Machine-learning estimates, not calculations

ML-r2SCAN+rVV10 gives the P6₃/mmc Ru(101̄1)/Fm3̄m Mg₂Si(110) interface (remark: this method failed a lab check: work of separation) a work of separation of 3.43 J/m². ML-r2SCAN+rVV10 predicts that the Fm3̄m Yb(111)/Pm3̄m HfIr₃(110) interface has a work of separation of 3.47 J/m². ML-r2SCAN+rVV10 gives the Im3̄m Mo(110)/I4̄2d AgAlTe₂(110) interface (remark: this method failed a lab check: work of separation) a work of separation of 2.01 J/m². ML-r2SCAN+rVV10 gives the I4₁/a HfGeO₄(112)/I4₁/amd ScVO₄(100) interface a work of separation of 1.75 J/m². ML-r2SCAN+rVV10 predicts that the I4̄2d CuInSe₂(110)/P6̄m2 InSe(0001) interface has a work of separation of 0.18 J/m². ML-r2SCAN+rVV10 predicts that the R3̄c Ni₃C(101̄4)/P6₃/mcm Zr₅Ge₃(101̄0) interface has a work of separation of 4.43 J/m². ML-r2SCAN+rVV10 predicts that the Pm3̄n Mo₃Si(110)/Fd3̄m Si(110) interface (remark: this method failed a lab check: work of separation) has a work of separation of 3.99 J/m². ML-r2SCAN+rVV10 gives the Pm3̄m PaIr₃(100)/I4₁/amd WB(001) interface a work of separation of 4.94 J/m². ML-r2SCAN+rVV10 predicts that Fm-3m ZrN(100) on P6222 NbGe2(0001) has a work of separation of 2.22 J/m². ML-r2SCAN+rVV10 gives R3m MoS2(0001) on Cmcm Sr2Ta2O7(010) a work of separation of 0.36 J/m². ML-r2SCAN+rVV10 predicts that the P6/mmm YSi₂(112̄0)/I4₁/amd CaCrO₄(100) interface (remark: this method failed a lab check: work of separation) has a work of separation of 1.1 J/m². ML-r2SCAN+rVV10 predicts that the P4₂/mnm TaO₂(110)/P3̄m1 MgAl₂C₂(0001) interface (remark: this method failed a lab check: work of separation) has a work of separation of 1.63 J/m². ML-r2SCAN+rVV10 predicts that the P4̄3m Cu₃VSe₄(100)/P2₁/c Ca₃WO₆(001) interface has a work of separation of 1.04 J/m². ML-r2SCAN+rVV10 predicts that P-62m Pd2Si(0001) on P-6m2 ZrTe(11-20) has a work of separation of 2.15 J/m². ML-r2SCAN+rVV10 gives the Pnma TiSi(110)/P6₃/mmc Cr₂AlC(0001) interface a work of separation of 4.26 J/m². ML-r2SCAN+rVV10 predicts that the Fm3̄m SnTe(111)/R3̄m RbLuS₂(101̄4) interface has a work of separation of 0.42 J/m². ML-r2SCAN+rVV10 predicts that Pm-3m Sr3SnO(100) on P63/mmc Er(0001) has a work of separation of 1.62 J/m². ML-r2SCAN+rVV10 gives the Fm3̄m Cu(110)/I4/m Hf₅Te₄(100) interface a work of separation of 1.32 J/m². ML-r2SCAN+rVV10 predicts that the Pm3̄m ErMg(100)/F4̄3m BeSe(110) interface (remark: this method failed a lab check: work of separation) has a work of separation of 1.46 J/m². ML-r2SCAN+rVV10 predicts that P-62m Pd2Si(10-10) on Fm-3m LaP(100) (remark: this method failed a lab check: work of separation) has a work of separation of 1.8 J/m². ML-r2SCAN+rVV10 predicts that Fm-3m NdTe(100) on Fm-3m PbTe(100) (remark: this method failed a lab check: work of separation) has a work of separation of 0.89 J/m². ML-r2SCAN+rVV10 predicts that the I4/mmm WSi₂(101)/I4/mmm HfH₂(101) interface has a work of separation of 2.93 J/m². ML-r2SCAN+rVV10 gives R-3m As(0001) on Fm-3m Rh2P(111) a work of separation of 1.74 J/m². ML-r2SCAN+rVV10 predicts that the Fm3̄m TiC(100)/Fd3̄m C(111) interface (remark: this method failed a lab check: work of separation) has a work of separation of 4.03 J/m². ML-r2SCAN+rVV10 gives the P6̄m2 ZrTe(112̄0)/Cmce Ga(100) interface a work of separation of 1.34 J/m². ML-r2SCAN+rVV10 predicts that the R3m NiS(112̄0)/Fm3̄m K₂SnCl₆(110) interface (remark: this method failed a lab check: work of separation) has a work of separation of 0.22 J/m². ML-r2SCAN+rVV10 gives the AgMg(110)–MnP-type PdSi(111) interface (remark: this method has passed no lab check, and failed one on pairs that react) a work of separation of 2.18 J/m². ML-r2SCAN+rVV10 gives the P6₃/mmc Hf₂S(101̄2)/P4̄2₁m BaS₃(100) interface (remark: this method failed a lab check: work of separation) a work of separation of 3.89 J/m². ML-r2SCAN+rVV10 gives the Pm3̄m CsPbF₃(100)/F4̄3m GaP(100) interface a work of separation of 0.63 J/m². ML-r2SCAN+rVV10 gives the P6₃/mmc Ti₃Al(101̄0)/Fd3̄m LaPt₂(111) interface a work of separation of 3.44 J/m². ML-r2SCAN+rVV10 gives Pa-3 PdSb2(110) on Fm-3m KCl(100) (remark: this method failed a lab check: work of separation) a work of separation of 0.31 J/m². ML-r2SCAN+rVV10 gives the Pm3̄m YPt₃(100)/P3̄m1 SrZn₂P₂(101̄1) interface (remark: this method failed a lab check: work of separation) a work of separation of 1.99 J/m².